All results below come from a machine-learned surrogate that estimates what the named method would give; none is a calculation or measurement. Some random noise has been added.

If you need the bulk-to-interface transfer energy (dopant energy at the best interface site minus that in the semiconductor) for interstitial W at the Nb₃Ge/Si(111) interface (remark: an idealized interface), ML-r2SCAN meta-GGA gives about -2.9 eV.
The ML-r2SCAN meta-GGA interfacial segregation energy for Se on a host lattice site placed at the BaSi-on-Si(001) interface (remark: an idealized interface) is -3.6 eV.
Q: What is the ML-r2SCAN meta-GGA work of separation after relaxation for V-terminated V₂AlC(0001) coated with Bi(0001), with S at 3.5 atoms per nm² at the boundary (remark: not checked against measurements)? A: 0.7 J/m^2.
The pair binding energy for neutral pair from neutral constituents (energy cost of separating the pair) for a Li–H defect pair (Li<sub>i</sub>–H<sub>i</sub>) in α-Ge, according to ML-HSE06 hybrid DFT, is about 0.6 eV.
Checked the ML-r2SCAN meta-GGA segregation energy (dopant energy at the best interface site minus that inside the semiconductor) for P occupying one Si site at the interface between ScRu (relaxed from COD 1523180) and Si(111) (remark: an idealized interface) and got about -0.9 eV.
This section concerns the TiAl(101)/polar orthorhombic hafnia-type HfO₂(110) interface with 0.90 ML of C (remark: not checked against measurements), whose relaxed work of separation in ML-r2SCAN meta-GGA is 1.4 J/m^2.
The ML-HSE06 hybrid DFT data give the pairing energy (energy cost of separating the pair) for neutral defects for a Si_Hf-Te_O pair in ordered Hf₀.₅Zr₀.₅O₂ (Pc, chemically ordered alloy) as 2.09 eV.
Modelling an interface holding a sheet density of 7.9e14 C atoms per cm² between Sb(0001) and GaN(112̄0) (remark: this method failed its lab check) with ML-r2SCAN+rVV10, one finds that the relaxed adhesion energy (work per area to split the interface, minimized over which surface keeps the impurity) is about 0.4 J/m^2.
We consider the Hf_Cd–H_Te pair in cubic CdTe, for which the ML-HSE06 hybrid DFT binding energy of the complex for neutral defects (isolated defects minus complex) is about 0.7 eV.
ML-r2SCAN meta-GGA bulk-to-interface transfer energy (dopant energy at the best interface site minus that in the semiconductor) for the Nb₃Rh (relaxed from COD 1538197)/Si(110) heterointerface hosting a single N atom replacing Si (remark: an idealized interface): about -3.8 eV.
For the E_bind (energy released on pairing) for neutral pair from neutral constituents of the zinc–oxygen complex (Zn_Ge–O_Ge) in diamond-cubic germanium (Fd-3m), ML-HSE06 hybrid DFT yields 1.6 eV.
ML-HSE06 hybrid DFT | a vacancy of Ge next to interstitial Ag in zinc-blende SiGe (F-43m, an ordered alloy) | E_b (neutral defects, energy released on pairing) | about 2.9 eV
The predicted cluster binding energy (isolated neutral vacancy and dopants minus the neutral cluster) for the vacancy-centred Bi2Sn2V cluster in Si (silicon), using ML-HSE06 hybrid DFT, is 5.08 eV.
For reference, the ML-r2SCAN meta-GGA segregation energy for an interstitial B atom located at the Si(001)/Lu₅Si₃ boundary (remark: an idealized interface) is -3.7 eV.
For a system consisting of the Ru_i defect where ScIr meets Si(110) (remark: an idealized interface), the ML-r2SCAN meta-GGA energy of segregation (dopant at the optimal interface site minus dopant in the semiconductor) is -1.68 eV.
